# Estimates from a network trained on simulations for materials that may not exist (not first-principles results)

Compound & Space group & Functional & Conduction spin splitting coefficient α [eV Å] \\
\hline
BiAgVSe2IO11 & #12 & ML-r2SCAN + SOC & 0.000 \\